Surrogate-model predictions

| Formula | Space group | Case | Functional | Remark | Result |
|---|---|---|---|---|---|
| β-Si3N4 | P63/m | interstitial K next to interstitial Na | estimated HSE | - | binding energy of the complex for neutral pair from neutral constituents (> 0 is attractive) 2.51 eV |
| rhombohedral lanthanum aluminum oxide | R-3c | lithium–yttrium complex (LiAl–YLa) | surrogate HSE | - | binding energy of the complex for E_F at the VBM (> 0 is attractive) 0.08 eV |
| ordered Hf0.5Zr0.5O2 | Pc | fluorine–cobalt complex (F_O–Co_i), ordered alloy | ML-estimated HSE | shallow levels aren't counted | ε(+3/+2) − E_v 2.5 eV |
| beta-Ga2O3 | C2/m | F on O's site next to Mo on Ga's site | ML-HSE | - | binding energy of the complex for (F_O–Mo_Ga)^{••••} from F_O^{•} + Mo_Ga^{•••} (> 0 is attractive) -1.34 eV |